PbPo(100) covered by Be(0001) was studied in ML-r2SCAN+rVV10 with HSE06 band edges (remark: this method failed a lab check), where its electron barrier equals -0.06 eV.
Within ML-r2SCAN+rVV10, the (11-20) surface plane of ordered Mg₀.₅Cd₀.₅Te (R3m) (from the bulk band edges) is found to have an ionization energy of 5.77 eV.
Within ML-r²SCAN, the (10-1) surface plane of Sc₅C (C2/m) is found to have a work function of 3.24 eV.
Ti₀.₅₃Si₀.₄₇O₁.₇₇N₀.₁₅ glass was studied in ML-r²SCAN (remark: a learned potential made the glass), where its predicted gap with tail states equals 2.49 eV.
Within ML-r2SCAN+rVV10 with HSE06 band edges, Na(110) bonded to ZrO₂(110) (polar orthorhombic hafnia type) is found to have an electron barrier of 1.05 eV.
Within ML-r²SCAN, the (0001) surface plane of Ca₂Rh₃Ge (R-3m) is found to have a work function of 2.69 eV.
amorphous Si56Al44 oxide was studied in an ML model of a learned potential, where its density equals 2.42 g/cm³.
Within ML-r²SCAN, Ge₁₇As₇Se₆₉S₇ glass (at.%) (remark: a learned potential made the glass) is found to have a static dielectric constant of 7.9.